Surrogate-model predictions

## polar orthorhombic HfO₂ in Pca2₁, orthorhombic, sodium substituting for hafnium next to nitrogen substituting for oxygen
ML-estimated hybrid DFT (HSE06) results
remark: shallow levels aren't counted
(−/2−) double acceptor level above the valence band: 2.55 eV

## baddeleyite (ZrO₂), silicon substituting for zirconium next to phosphorus substituting for zirconium
ML-hybrid DFT (HSE06) results
remark: shallow levels aren't counted
(−/3−) transition level above the valence band: 4.9 eV

## 4H-SiC in P6₃mc, hexagonal, interstitial nitrogen next to sulfur substituting for silicon
ML-estimated hybrid DFT (HSE06) results
remark: shallow levels aren't counted
(+/0) donor level above the valence band: 2.36 eV

## wurtzite GaN, zinc substituting for gallium next to copper substituting for gallium
estimated hybrid DFT (HSE06) results
remark: shallow levels aren't counted
(0/−) acceptor level above the valence band: 0.58 eV

## β-Ga2O3 in C2/m, Ta on Ga's site next to Ti on Ga's site
surrogate hybrid DFT (HSE06) results
remark: shallow levels aren't counted
(3+/2+) triple donor level above the valence band: 2.82 eV

## alpha-quartz SiO₂, interstitial vanadium next to selenium substituting for oxygen
ML-estimated hybrid DFT (HSE06) results
remark: shallow levels aren't counted
(3+/2+) triple donor level above the valence band: 0.14 eV

## diamond cubic Si in Fd3̄m, cubic, substitutional fluorine next to substitutional bismuth
ML-hybrid DFT (HSE06) results
remark: shallow levels aren't counted
(+/0) donor level above the valence band: 0.49 eV

## alpha-Al2O3 in R-3c, Ca on Al's site next to In on Al's site
ML-estimated hybrid DFT (HSE06) results
remark: shallow levels aren't counted
(+/0) donor level above the valence band: 0.64 eV